Rough figures, taken from calculations and perturbed at random

Within approximate DFT-r2SCAN, migration of the Si_Pt–V_Pt pair in Pt (remark: The final single points moved r2SCAN's barrier by -0.10 eV, so it depends on the k-points, or on which electronic state a run finds) is found to have an energy barrier for three-dimensional migration of 0.4 eV.

Within approximate DFT-HSE06, a carbon dopant on an oxygen site adjacent to a fluorine interstitial (C_O–Fᵢ) in c-In₂O₃ (remark: C_O–F_i(+2) can rearrange into a lower defect; at or just beyond a band edge in HSE06) is found to have a (2+/0) thermodynamic transition level below the conduction band edge of -0.62 eV.

An oxygen dopant on an arsenic site adjacent to a silicon dopant on an aluminum site (OAs–SiAl) in AlAs was studied in approximate DFT-HSE06, where its E_bind (EF at the CBM, isolated defects minus complex) equals 1.06 eV.

Argon diffusing interstitially in GaSb (neutral charge state) was studied in approximate DFT-r2SCAN, where its energy barrier for three-dimensional migration equals 1.19 eV.